Calculated results with some random noise added

cubic CaF2 (calcium fluoride) (No. 225), interstitial B (B_i) diffusion, fluorite-type, 3+ charge state by approximate r²SCAN (remark: 1 of the search's elastic bands or relaxations gave no result, which could hide a lower path) -> migration barrier (in all three dimensions) 0.65 eV
cubic BAs (No. 216), interstitial N (N_i) diffusion, zinc-blende, 1+ charge state by approximate r²SCAN -> migration barrier (in all three dimensions) 1.82 eV